At the ML-r2SCAN+rVV10 shifted to the HSE06 gap level, Sc2GeF6 (Fmmm) shows a refractive index extrapolated to infinite wavelength of 1.79.
At the ML-r2SCAN+rVV10 shifted to the HSE06 gap level, La2Zr2O5Te2 (I4/mmm) shows a refractive index extrapolated to infinite wavelength of 2.47.
At the ML-r2SCAN+U shifted to the HSE06 gap level, MnHfO4 (P2/c) shows a refractive index extrapolated to infinite wavelength of 2.38.
According to ML-r2SCAN shifted to the HSE06 gap, CaYMgNbO6 (P21) has a refractive index extrapolated to infinite wavelength of 2.01.
At the ML-r2SCAN shifted to the HSE06 gap level, P3AuO2 (R-3m) shows a refractive index extrapolated to infinite wavelength of 2.31.
According to ML-r2SCAN shifted to the HSE06 gap, AgMoO2F3 (P-1) has a refractive index extrapolated to infinite wavelength of 1.95.
According to ML-r2SCAN shifted to the HSE06 gap, Ca3ZrHf2N6 (C2/m) has a refractive index extrapolated to infinite wavelength of 2.73.
According to ML-r2SCAN shifted to the HSE06 gap, CsNaSb3P3 (Cmmm) has a refractive index extrapolated to infinite wavelength of 3.03.
At the ML-r2SCAN+rVV10 shifted to the HSE06 gap level, ordered Cs1.5Rb1.5MgAg3Br8 (C2/c) shows a refractive index extrapolated to infinite wavelength of 1.86.
According to ML-r2SCAN shifted to the HSE06 gap, MgSiO3 (C2/c) has a refractive index extrapolated to infinite wavelength of 1.62.
At the ML-r2SCAN+rVV10 shifted to the HSE06 gap level, Na2(AsH3)4SO4 (P-421c) shows a refractive index extrapolated to infinite wavelength of 1.75.
At the ML-r2SCAN+rVV10 shifted to the HSE06 gap level, RaAl2Se4 (I422) shows a refractive index extrapolated to infinite wavelength of 2.20.
At the ML-r2SCAN+rVV10 shifted to the HSE06 gap level, GeNb2O7 (P21/c) shows a refractive index extrapolated to infinite wavelength of 2.20.
According to ML-r2SCAN+U+rVV10 shifted to the HSE06 gap, NiF5 (P21) has a refractive index extrapolated to infinite wavelength of 1.96.
According to ML-r2SCAN+rVV10 shifted to the HSE06 gap, O6H4ClN3 (P21/c) has a refractive index extrapolated to infinite wavelength of 1.62.
According to ML-r2SCAN shifted to the HSE06 gap, Sr2Ca3Al2Ge3O12 (P31c) has a refractive index extrapolated to infinite wavelength of 1.83.
At the ML-r2SCAN+U shifted to the HSE06 gap level, CaGeMoO5 (C2/c) shows a refractive index extrapolated to infinite wavelength of 2.55.
According to ML-r2SCAN+rVV10 shifted to the HSE06 gap, TlPuH2Br8 (P-1) has a refractive index extrapolated to infinite wavelength of 2.17.
At the ML-r2SCAN shifted to the HSE06 gap level, Sm4Pb3S12 (R3c) shows a refractive index extrapolated to infinite wavelength of 2.95.
According to ML-r2SCAN shifted to the HSE06 gap, Lu2Te3O12 (Amm2) has a refractive index extrapolated to infinite wavelength of 1.85.
At the ML-r2SCAN+U shifted to the HSE06 gap level, Li2Mg3V2Te9PbO3 (P-1) shows a refractive index extrapolated to infinite wavelength of 3.15.
According to ML-r2SCAN+rVV10 shifted to the HSE06 gap, C2H5KN3O4PS (P-1) has a refractive index extrapolated to infinite wavelength of 1.67.
At the ML-r2SCAN shifted to the HSE06 gap level, BaMgF4 (Cmc21) shows a refractive index extrapolated to infinite wavelength of 1.486.
At the ML-r2SCAN+U+rVV10 shifted to the HSE06 gap level, Ca3VI8 (R-3m) shows a refractive index extrapolated to infinite wavelength of 1.95.